Zn₀.₇₅Mg₀.₂₅S₀.₆₂₅Se₀.₃₇₅–In₀.₁₂₅Al₀.₈₇₅As₀.₆₈₇₅P₀.₃₁₂₅ heterointerface grown on GaAs(001) by ML-HSE06+SOC (remark: this method failed a lab check) -> VBO (first layer relative to the second layer) -0.93 eV
amorphous indium silicon tin oxide (In₀.₆₉Si₀.₂₄Sn₀.₀₇O₁.₆₅₅) by ML-r²SCAN+rVV10 (remark: a learned potential made the glass) -> mass per unit volume 5.81 g/cm3
Ni alloyed with Sb (T = 700 K) by ML-r2SCAN -> Gibbs free energy of grain boundary segregation -0.73 eV
IrPd₂Sr (space group Cmcm, no. 63), (0 1 0) surface plane by ML-r2SCAN -> work function φ 2.31 eV
Ge₀.₅Si₀.₅–Ge₀.₁₂₅Si₀.₈₇₅ heterointerface grown on In₀.₁₂₅Ga₀.₈₇₅As(110) by ML-HSE06+SOC (remark: this method failed a lab check) -> VBO (first layer relative to the second layer) 0.20 eV
a-Si₃₁.₃B₇.₃Ca₄.₃O₁₆N₄₁.₂ by ML-r²SCAN+rVV10 (remark: a learned potential made the glass) -> mass per unit volume 2.77 g/cm3
a-Ba₀.₈Zr₀.₂O₁.₂/single-layer WS₂ interface by ML-r²SCAN with hybrid band edges (remark: a learned potential made the glass; this method failed a lab check) -> conduction band offset (CBO, barrier for electrons) 2.92 eV
Mg₂GeO₄ (space group P4₁22, no. 91), Mg_Ge–Ge_Mg double antisite, charge: 0 by ML-r2SCAN -> formation energy of a close antisite pair 1.23 eV
MoPt₂Si₃ contact on AlGaN₂(0001) by ML-r²SCAN with HSE06 band edges (remark: this method failed a lab check) -> Ec − EF at the interface 1.47 eV
SeScO2Cl2 (space group Pmm2) by ML-HSE06 -> predicted VBM–CBM gap 2.21 eV
Ca3TePt4 (space group P4/mmm), (104) surface by an ML model of the study of adsorption in HSE06+D4 (starting from r²SCAN's structures) -> adsorption energy E_ads of OH calculated using HSE06 with the D4 dispersion correction -0.99 eV
Ge₁₀H₂₂O₄ (space group P2₁/c, no. 14) by ML-r²SCAN+rVV10 -> hole effective mass mh* 2.39 m0
bilayer SiBi by ML-r²SCAN+rVV10 (remark: this method failed a lab check) -> work of adhesion 0.315 J m-2
fcc Zn, Hf at infinite dilution by ML-r2SCAN -> heat of solution ΔH_sol from the pure element -0.21 eV
NbB₂ contact on InAs(110) by ML-r2SCAN -> interfacial energy per unit area (γ_int) 1.40 J m-2
Ga₂In₂Au₄Sr₃ (space group P3̄m1, no. 164) by ML-r2SCAN -> heat of formation -0.64 eV per atom
BaSnO₃–AgNbO₃ heterointerface grown on KTa₀.₇₅Sb₀.₂₅O₃(001) by an ML model of a dielectric-dependent hybrid+SOC (remark: this method failed a lab check) -> VBO (first layer relative to the second layer) -1.29 eV
Zn3TeSe2 (space group Cc), interstitial Te, in the growth that favours it most by ML-r²SCAN with HSE06 band edges (remark: further charges may be stable) -> energy of defect formation with the Fermi level at the gap centre 3.22 eV
AuLa₂Si₂ (space group C2/m, no. 12) by ML-r2SCAN -> heat of formation -0.85 eV per atom
Ag(111)/GeO₂(101) (rutile structure) by ML-r²SCAN+rVV10 with HSE06 band edges -> Ec − EF at the interface 0.47 eV
KLi2Ag4NO6 (space group P1) by ML-HSE06 -> predicted VBM–CBM gap 1.95 eV
CuBTe2 (space group I-42d), Cu migration by the vacancy mechanism, charge: 1, path: the easiest by ML-HSE06 on a learned potential's paths -> Em 0.74 eV
BiSr₃As (space group P2, no. 3), T = 300 K by ML-r²SCAN+rVV10 -> lattice contribution to thermal conductivity in the isotopically pure limit 0.85 W/(m K)
amorphous Zr77Bi23 oxide by ML-r2SCAN (remark: a learned potential made the glass) -> static dielectric constant ε0 25.3